crystal	space group	functional	shear-wave speed cs [km s⁻¹]
Rh₅Ti₆P	P1̄	ML-r²SCAN	2.85